Estimates, from a fitted model

ML-estimated highest phonon frequency [cm⁻¹]
K0.1Na0.9NbO3 (#161), 840
CePSe, 330
Ir2Ga8O0.7S0.3, 400
GdTa3O9, 920
TlVAsO5, 1000
CsKF3 (#140), 360
MnAgO3, 680
Ca0.2ZnEu1.8Sb2 (#194), 190
CuGe3HfO9, 960
CsNiN, 890
Li2MnH9, 2000
CdP, 340
YbAl2Rh2, 370
Sn0.95Pt0.05O2, 800
ZrAg2TeO6, 770
CoSn2O4, 690